This document contains no calculations or measurements, only machine-learned estimates of what each named method would give. Some random noise has been added.

Result for the V3Sn/Si(110) interface with Sn substituting for Si (remark: an idealized interface), ML-estimated r2SCAN level, dopant segregation energy (best interface site relative to the semiconductor interior, negative if the interface is preferred): -0.2 eV.
Q: What is the ML-estimated r2SCAN+rVV10 relaxed work of separation for the Pt(111)/ReO3(110) (rhenium trioxide structure) stack with an amount of B equivalent to 0.71 ML between the layers (remark: this method has passed no lab check, and failed one on pairs that react)? A: 1.12 J/m2.
The value we adopt for the ML-estimated r2SCAN segregation energy (energy change on moving the dopant from inside the semiconductor to its most stable interface site) of Na at an interstitial site located at the Si(001)/amorphous Ga0.9Al0.1O1.5 boundary (remark: an idealized interface; a learned potential made the glass) is -3.6 eV.
The binding energy (drop in energy from two distant neutral defects to one neutral pair) obtained with ML-estimated HSE06 for the 1NN complex of an interstitial Fe atom with interstitial B in germanium is about 2.2 eV.
